Surrogate-model predictions

Compound	Space group	System	Functional	Remark	Result
monoclinic ZrO2	P21/c	P on Zr's site next to interstitial F	ML-predicted HSE06	-	binding energy associated with P_Zr(+1) + F_i(-1) → P_Zr–F_i(0) 0.86 eV
SiC	F-43m	Mn migration by the vacancy mechanism, 3C, on Si's site, paired with a vacancy of Si, charge -2	surrogate r2SCAN	-	kinetic barrier to long-range diffusion 3.74 eV
HfO2	Pca21	complex of W on the Hf site and a Li interstitial	ML-HSE06	-	binding energy at E_F = mid-gap 0.12 eV
diamond	-	first-neighbour pair formed by one Cu atom in an interstitial position and the N-on-C substitution	ML-estimated HSE06	-	binding energy of the neutral pair 3.09 eV
wurtzite ZnO	-	Cr_i-Zn_i complex	surrogate HSE06	shallow levels aren't counted	position of the +2/+1 level above the VBM 2.36 eV
diamond-cubic Ge	-	S_Ge-Ti_Ge complex	ML-HSE06	shallow levels aren't counted	ε(+2/+1) above the valence band maximum 0.2 eV
wurtzite GaN	P63mc	complex of one Na atom in place of a host Ga atom and O at a site normally held by N at nearest-neighbour separation	surrogate HSE06	-	binding energy (positive if they attract) (between neutral defects) 4.05 eV
α-Al2O3	-	Li at an interstitial site with substitutional As on the Al site as its nearest neighbour	ML-HSE06	shallow levels aren't counted	-1/-2 ionization level above the VBM 7.49 eV
sinoite (Si2N2O)	-	In_Si-Te_O pair	surrogate HSE06	-	association energy for In_Si(+1) + Te_O(+2) → In_Si–Te_O(+3) 3.02 eV
tetragonal SrTiO3	-	P on Sr's site next to Si on Sr's site	ML-HSE06	shallow levels aren't counted	ε(+1/-1) referenced to the valence band edge 3.09 eV
Mo	-	Fe_Mo bound to a nearest-neighbour Mo vacancy, bcc	estimated r2SCAN	-	hopping barrier for long-range diffusion 1.45 eV
beta-Ga2O3	-	first-neighbour pair formed by an extra Cl atom between lattice sites and Ge on the Ga sublattice	surrogate HSE06	-	reaction energy gain for Ge_Ga(+1) + Cl_i(-1) → Ge_Ga–Cl_i(0) 0.57 eV